Properties predicted by machine learning for materials that may not exist (not first-principles results):

| Compound | Space group | Method | Interband ε2 (1 eV) |
|---|---|---|---|
| LiNdCu2P2 | P-3m1, No. 164 | ML-r2SCAN | 9.4 |
| Ac2Te | Cmcm, No. 63 | ML-r2SCAN+rVV10 | 26.8 |
| ordered Hf0.5Ti0.5Mn2 | F-43m, No. 216 | ML-r2SCAN | 37.9 |
| Hf2Ag | I4/mmm, No. 139 | ML-r2SCAN | 30.6 |
| Co2Si | Pmmn, No. 59 | ML-r2SCAN | 40.2 |
| ZrFe3SnSO | C222, No. 21 | ML-r2SCAN | 26.7 |
| Ag3Sb2Te2 | P-1 | ML-r2SCAN+rVV10 | 15.3 |
| La3SiC | P4/mbm, No. 127 | ML-r2SCAN+rVV10 | 18.2 |
| BaZn2Bi2 | P-3m1, No. 164 | ML-r2SCAN+rVV10 | 5.7 |
| BaRuCoSn | Pmmm | ML-r2SCAN | 23.1 |
| TmAg2Re | Fm-3m, No. 225 | ML-r2SCAN | 34.7 |
| Cu2Ta9S6 | P-62m, No. 189 | ML-r2SCAN | 24.0 |
| Li3Si2 | C2/c | ML-r2SCAN | 8.9 |
| O5GaBi2 | Pbam | ML-r2SCAN+rVV10 | 2.39 |
| Ca4CuZn | P4/mmm | ML-r2SCAN | 19.6 |
| LaNi5Si2 | Immm, No. 71 | ML-r2SCAN | 43.3 |
| TaMnP | P-62m, No. 189 | ML-r2SCAN | 42.1 |
| Ti6Zn5In | Immm, No. 71 | ML-r2SCAN | 24.9 |
| LaMg4Sn2 | Cmmm, No. 65 | ML-r2SCAN | 34.1 |
| Au3Pt | Cmcm, No. 63 | ML-r2SCAN | 23.2 |
| MgSc6In3Ge2Ru2 | P-62m, No. 189 | ML-r2SCAN | 30.8 |
| Ca2Ag3Zn | Pmm2, No. 25 | ML-r2SCAN | 17.1 |
| La2Ni2SiC | Immm | ML-r2SCAN | 24.5 |
| Zr8Ag | I4/mmm | ML-r2SCAN | 50.9 |